Rough figures, taken from calculations and perturbed at random

When the Sr_La-V_O pair in rhombohedral LaAlO3 is calculated with approximate HSE06, the binding energy of the neutral pair is 4.25 eV. When a complex of fluorine substituting for oxygen and a hafnium vacancy in HfZrO4 (space group Pc) (an ordered alloy) is calculated with approximate HSE06 (remark: the host may rearrange around F_O–v_Hf(0); F_O–v_Hf can rearrange into a lower defect), the depth of the 0/-3 level below the CBM is 3.68 eV. We ran approximate r2SCAN on vacancy-mediated Be diffusion in In2O3 (space group Ia-3) (bixbyite, on In's site, paired with a vacancy of In, charge -4) (remark: The guest and the vacancy have formal charges of one sign, so they may repel, and be kept together only by the definition) and found that its energy barrier for diffusion (excluding formation) (in all three dimensions) is 1.92 eV. When a complex of a vacancy left by a missing Ga atom and one Mg atom in place of a host Ga atom at nearest-neighbour separation in zinc-blende GaP (space group F-43m) is calculated with approximate HSE06 (remark: Mg_Ga–v_Ga(0) can rearrange into a lower defect; Mg_Ga–v_Ga(-1) can rearrange into a lower defect; Mg_Ga–v_Ga can rearrange into a lower defect), the transition level above valence band (0/-1) is 0.55 eV. When one Zn atom in place of a host Si atom in the first coordination shell of the Si monovacancy in silicon is calculated with approximate HSE06, the binding energy with pair and constituents neutral is 2.73 eV. When substitutional S on the O sublattice paired with a H atom at an interstitial site in α-quartz SiO2 is calculated with approximate HSE06 (remark: the host may rearrange around S_O–H_i(+2); S_O(+2) may not be converged; the host may rearrange around S_O(+2)), the binding energy with the Fermi level at the valence band's top is -1.13 eV. When Ta at a Zr site paired with interstitial O in monoclinic ZrO2 is calculated with approximate HSE06 (remark: Ta_Zr–O_i(-2) is lower with its parts further apart), the transition level above valence band (-1/-2) is 4.97 eV. We ran approximate HSE06 on the +1 state of diffusing Au interstitials in SiC (space group F-43m) (3C) and found that its kinetic barrier to long-range diffusion (in all three dimensions) is 1.95 eV. We ran approximate r2SCAN on Hf migration by the interstitial mechanism in GaN (space group P63mc) (wurtzite, charge +4) (remark: In r2SCAN a form with the displaced host atom further from the guest, or the host further rearranged, lies up to 0.2 eV below the lowest compact form) and found that its migration barrier (within the (0 0 1) plane) is 1.44 eV. We ran approximate HSE06 on Sr replacing a Hf atom beside substitutional F on the O sublattice in ferroelectric orthorhombic HfO2 and found that its binding energy, neutral complex from neutral partners is 4.91 eV. When the Ca_Y substitutional defect immediately neighbouring the Ca_Y substitutional defect in cubic Y2O3 is calculated with approximate HSE06, the binding energy (positive if they attract) (Fermi level at the conduction band's bottom) is -0.04 eV. We ran approximate HSE06 on the first-neighbour pair formed by a vacancy left by a missing Si atom and a vacant Ge site in zinc-blende SiGe (space group F-43m) (an ordered alloy) (remark: v_Ge–v_Si can rearrange into a lower defect; v_Ge(-1) can rearrange into a lower defect) and found that its pair binding energy at total charge -2 is 1.95 eV. When Cu atom at an interstitial site in charge state +1 in GeO2 (space group P42/mnm) (rutile) is calculated with approximate r2SCAN, the migration barrier (along [0 0 1]) is 0.62 eV. When a complex of a Ga atom occupying an Al site and substitutional Mg on the Al sublattice in alpha-Al2O3 (space group R-3c) is calculated with approximate HSE06, the thermodynamic +1/0 level above the valence band is 0.49 eV. We ran approximate HSE06 on one O atom in place of a host F atom directly beside interstitial H in cubic CaF2 and found that its ε(0/-2) above the valence band maximum is 8.28 eV. When the nearest-neighbour configuration of the N interstitial and N at an interstitial site in wurtzite AlN is calculated with approximate HSE06 (remark: the host may rearrange around N_i–N_i(-4); N_i–N_i(-4) may not be converged), the pair binding energy at total charge -4 is -0.38 eV. We ran approximate HSE06 on migration of interstitial Hf in Y3Al5O12 (space group Ia-3d) (garnet, charge +4) (remark: r2SCAN's barrier changed by -0.31 eV from the smaller supercell to the larger, so it may not be converged in the cell's size; In r2SCAN a form with the displaced host atom further from the guest, or the host further rearranged, lies up to 0.2 eV below the lowest compact form) and found that its rate-limiting migration barrier (in all three dimensions) is 2.35 eV. When phosphorus substituting for selenium paired with a selenium vacancy in 2H-WSe2 (space group P63/mmc) is calculated with approximate HSE06, the stabilization energy of the pair in P_Se(0) + v_Se(0) → P_Se–v_Se(0) is -0.08 eV. When the first-neighbour pair formed by one Ga atom in place of a host As atom and O substituting for As in zinc-blende GaAs is calculated with approximate HSE06 (remark: the host may rearrange around Ga_As–O_As(-3); at or just beyond a band edge in HSE06), the E(-1/-3) − E_VBM is 2.1 eV. We ran approximate r2SCAN on Sr_Sn bound to a nearest-neighbour Sn vacancy [-6] in rutile SnO2 (remark: The guest and the vacancy have formal charges of one sign, so they may repel, and be kept together only by the definition) and found that its long-range migration barrier (in all three dimensions) is 2.41 eV. We ran approximate HSE06 on the B_Si-V_N complex in β-Si3N4 (space group P63/m) (remark: B_Si–v_N(-2) has rearranged away from the named sites) and found that its ε(0/-2) measured down from the conduction band edge is 0.79 eV. We ran approximate r2SCAN on Cr_Ti–V_Ti pair in hcp Ti and found that its diffusion barrier (within the (0 0 1) plane) is 0.4 eV. When a single H interstitial with the S_P substitutional defect as its nearest neighbour in zinc-blende InP is calculated with approximate HSE06, the binding energy at E_F = the conduction band's bottom is 0.71 eV. We ran approximate HSE06 on mobile interstitial Ta in the +5 charge state in HfSiO4 (zircon-type) and found that its migration barrier (along [0 0 1]) is 0.76 eV.